Properties predicted by machine learning (not calculations)

- triclinic Lu2Zn8Ge3O14 (P-1): ML-r2SCAN meta-GGA total (electronic + ionic) dielectric constant 10.5
- orthorhombic LaAlN2 (P212121): ML-r2SCAN meta-GGA total (electronic + ionic) dielectric constant 23.9
- monoclinic CeCuS2 (P21/c): ML-r2SCAN meta-GGA total (electronic + ionic) dielectric constant 21.1
- rhombohedral LiTaBi3AsO10 (R-3): ML-r²SCANh total (electronic + ionic) dielectric constant 51.8
- ZnGa(CN2)N (P2221): ML-r2SCAN meta-GGA total (electronic + ionic) dielectric constant 8.8
- Li7SbO6 (R3): ML-r²SCANh total (electronic + ionic) dielectric constant 9.4
- triclinic Cs4Re2O9 (P1): ML-r²SCAN0 total (electronic + ionic) dielectric constant 6.44
- monoclinic K4Li2LaTh6Sb11 (P2): ML-r²SCAN and r²SCAN+rVV10 total (electronic + ionic) dielectric constant 21.1
- monoclinic CrH2Ta3O10·2H2O (P2/c): ML-r²SCAN+U+rVV10 and HSE06 total (electronic + ionic) dielectric constant 11.7
- rhombohedral ZnAlPSe (R3m): ML-r2SCAN meta-GGA total (electronic + ionic) dielectric constant 9.5
- trigonal SrCrIrO6 (P312): ML-r²SCAN+U and HSE06 total (electronic + ionic) dielectric constant 18.2
- triclinic H29C29N4Cl3O11 (P-1): ML-r²SCAN+U and HSE06 total (electronic + ionic) dielectric constant 4.23
- orthorhombic Ca3La3BrCl2O6 (Pbam): ML-r2SCAN meta-GGA total (electronic + ionic) dielectric constant 15.4
- orthorhombic UO2(OLi)2 (Pban): ML-r²SCAN and r²SCAN+rVV10 total (electronic + ionic) dielectric constant 12.4
- triclinic NiSO4·H2O (P-1): ML-r²SCAN and HSE06 total (electronic + ionic) dielectric constant 5.73
- SrHg2Te3 (Cmc21): ML-r²SCAN and r²SCAN+rVV10 total (electronic + ionic) dielectric constant 16.2
- CsKNaNbO4 (P21/m): ML-r2SCAN meta-GGA total (electronic + ionic) dielectric constant 7.6
- triclinic Lu2HgSiO6 (P-1): ML-r²SCAN+rVV10 total (electronic + ionic) dielectric constant 11.7
- trigonal Fr3Bi2F9 (P-3m1): ML-r²SCAN and r²SCAN+rVV10 total (electronic + ionic) dielectric constant 10.9
- monoclinic BaRaLa2Fe2O8 (Cc): ML-r²SCAN+U and HSE06 total (electronic + ionic) dielectric constant 28.8
- rhombohedral BiRhO3 (R-3): ML-r2SCAN meta-GGA total (electronic + ionic) dielectric constant 16.1
- monoclinic Ag2WSeS3 (Cm): ML-r²SCAN and r²SCAN+rVV10 total (electronic + ionic) dielectric constant 5.88
- monoclinic Cd2NiTa2O8 (C2/c): ML-r²SCAN+U and HSE06 total (electronic + ionic) dielectric constant 16.5
- triclinic ZnFe6Ni2O12 (P-1): ML-PBEsol+U total (electronic + ionic) dielectric constant 18.0